Estimates for ideal, clean interfaces

P4/mbm V3B2(100) on P212121 KAs(001)
functional: ML-r2SCAN+rVV10
remark: this method failed a lab check: work of separation
work of separation per unit area: 1.69 J m⁻²

tantalum(110)/titanium dioxide (001) (brookite type) interface
functional: ML-r2SCAN+rVV10
remark: this method failed a lab check: a work of adhesion's change between two substrates
interface separation energy: 2.64 J m⁻²

I-43d Cu15Si4(110) on Im-3m Mo(110)
functional: ML-r2SCAN+rVV10
work of separation per unit area: 4.09 J m⁻²

titanium carbide (100) on top of aluminum nitride (10-10)
functional: ML-r2SCAN+rVV10
remark: this method failed a lab check: work of separation
work of separation per unit area: 1.55 J m⁻²

silver(111)/scheelite-type YLF(112) interface
functional: ML-r2SCAN+rVV10
remark: this method failed a lab check: a work of adhesion's change between two substrates
interface separation energy: 0.37 J m⁻²

Ta₅N₆(0001) on top of rhombohedral gallium oxide (0001)
functional: ML-r2SCAN+rVV10
remark: this method failed a lab check: work of separation
work of separation per unit area: 4.36 J m⁻²

trinickel phosphide (100) on top of tantalum nitride (11-20) [P-62m]
functional: ML-r2SCAN+rVV10
work of separation per unit area: 2.3 J m⁻²

tin(100) on top of platinum diphosphide (110)
functional: ML-r2SCAN+rVV10
remark: this method failed a lab check: work of separation
work of separation per unit area: 1.73 J m⁻²

lead(111) on top of lanthanum fluoride selenide (0001)
functional: ML-r2SCAN+rVV10
remark: this method failed a lab check: work of separation
work of separation per unit area: 0.5 J m⁻²

C2/m Sr2Ru3O10(10-1) on Fm-3m NaCl(100)
functional: ML-r2SCAN+rVV10
remark: this method failed a lab check: work of separation
work of separation per unit area: 0.42 J m⁻²

calcium(111) on top of trimolybdenum silicide (111)
functional: ML-r2SCAN+rVV10
work of separation per unit area: 2.53 J m⁻²

TlErS₂(0001) on top of YCuS₂(001)
functional: ML-r2SCAN+rVV10
work of separation per unit area: 0.48 J m⁻²

HfSiS(001) on top of tantalum oxynitride (100)
functional: ML-r2SCAN+rVV10
remark: this method failed a lab check: work of separation
work of separation per unit area: 1.51 J m⁻²

CaMg₂Bi₂(0001) on top of thallium iodide (010)
functional: ML-r2SCAN+rVV10
work of separation per unit area: 0.41 J m⁻²

Nb₂Se(001) on top of SrMg₂As₂(10-11)
functional: ML-r2SCAN+rVV10
remark: this method failed a lab check: work of separation
work of separation per unit area: 0.77 J m⁻²

Fm-3m LaBi(100) on P3121 GaPO4(10-12)
functional: ML-r2SCAN+rVV10
remark: this method failed a lab check: work of separation
work of separation per unit area: 1.64 J m⁻²